Calculated results with some random noise added

HfO2 (Pca21), 1NN complex of N on the O sublattice with a single La atom replacing Hf / approximate HSE06 / binding energy with pair and constituents neutral: 2.01 eV